These calculated values have been blurred a little, so none is exact

[approximate HSE06] zinc-blende ZnSe, N substituting for Se next to a missing Zn atom (remark: N_Se–v_Zn can rearrange into a lower defect): binding energy (positive if they attract) (Fermi level at the conduction band's bottom) = -1.56 eV
[approximate HSE06] rock-salt MgO, substitutional B on the Mg site adjacent to a single Ti atom replacing Mg (remark: B_Mg–Ti_Mg(-3) can rearrange into a lower defect; B_Mg–Ti_Mg(-3) has rearranged away from the named sites; the host may rearrange around B_Mg–Ti_Mg(-3); some electrons of B_Mg–Ti_Mg(-3) may be the host's own; B_Mg–Ti_Mg can rearrange into a lower defect; some electrons of B_Mg(-2) may be the host's own): complex binding energy, B_Mg(-2) + Ti_Mg(0) + e⁻ → B_Mg–Ti_Mg(-3) = 1.66 eV
[approximate HSE06] wurtzite GaN, vacancy left by a missing Ga atom as a nearest neighbour of the Si-on-Ga substitution: charge-conserving binding energy for Si_Ga(+1) + v_Ga(-3) → Si_Ga–v_Ga(-2) = 2.04 eV
[approximate HSE06] monoclinic HfO2, N_O-Si_Hf complex (remark: some electrons of N_O–Si_Hf(-3) may be the host's own; some electrons of Si_Hf(-2) may be the host's own): binding energy (positive if they attract) (N_O(-1) + Si_Hf(-2) → N_O–Si_Hf(-3)) = -0.57 eV
[approximate HSE06] cubic Sc2O3 [Ia-3], nearest-neighbour pair of Zr occupying one Sc site and the Sc vacancy (remark: the host may rearrange around Zr_Sc–v_Sc(+2); the host may rearrange around v_Sc(+1)): binding energy (positive if they attract) (Zr_Sc(+1) + v_Sc(+1) → Zr_Sc–v_Sc(+2)) = -0.11 eV
[approximate HSE06] alpha-Al2O3 [R-3c], F on O's site next to Y on Al's site: E_B (neutral) = 0.76 eV
[approximate HSE06] HfZrO4 [Pc], single Zr vacancy with an empty O lattice site as its nearest neighbour, an ordered alloy (remark: v_O–v_Zr(-6) may not be converged; v_Zr can rearrange into a lower defect): binding energy for E_F pinned at the conduction band's bottom = -0.95 eV
[approximate HSE06] h-BN [P63/mmc], Si substituting for B adjacent to a single N atom replacing B (remark: N_B(+2) may not be converged): binding energy evaluated at the valence band's top = -1.13 eV
[approximate HSE06] diamond cubic Si, S in place of one Si atom next to S replacing a Si atom: pair binding energy for a Fermi level at the valence band's top = 1.22 eV
[approximate HSE06] wurtzite AlN, Sc in place of one Al atom paired with Si in place of one Al atom: charge-neutral pair binding energy = -0.15 eV
[approximate HSE06] 4H-SiC, complex of C on the Si site and a H atom at an interstitial site: complex binding energy for total charge -1 = 0.61 eV
[approximate HSE06] InGaZnO4 [P2/m], substitutional Mg on the Zn sublattice paired with an O atom at an interstitial site, an ordered alloy: binding energy, neutral complex from neutral partners = -0.49 eV